README: all listed values are machine-learned estimates of what the stated method would give and should not be cited as calculations or measurements. Some random noise has been added.

Method: surrogate r2SCAN+rVV10; property: relaxed separation work; structure: Cu(001) on C-terminated WC(0001) with 0.81 ML of silicon trapped beneath the film (remark: this method has passed no lab check, and failed one on pairs that react); value: 2.94 J/m^2.
With exchange and correlation described by surrogate DFT-r2SCAN, the dopant segregation energy (best interface site relative to the semiconductor interior, negative if the interface is preferred) for the N_i defect at the interface of Si(001) with an overlayer of MgIn (remark: an idealized interface) is -3.1 eV.
The entry for an extra aluminum atom between lattice sites held at the dopant-decorated vacancy Sn2V in silicon (Si) records the surrogate DFT-HSE06 neutral-interstitial binding energy as 4.07 eV.
Our surrogate DFT-HSE06 estimate of the association energy (neutral defects, positive = bound) for the (Na_i + V_Ge) complex in Ge is 1.17 eV.
System: a tungsten–calcium defect pair (W_Ge–Ca_Ge) in diamond-cubic Ge (#227); functional: surrogate DFT-HSE06; pairing energy (neutral pair from neutral constituents, isolated defects minus complex): about 1.5 eV.
With exchange and correlation described by surrogate r2SCAN+rVV10, the relaxed separation work (lower of the values for leaving the impurity on the film or on the substrate) for an overlayer of Cd(0001) on V-terminated SrVO₃(001) with hydrogen at 0.89 monolayer coverage at the buried interface (remark: this method has passed no lab check, and failed one on pairs that react) is about 0.3 J/m^2.
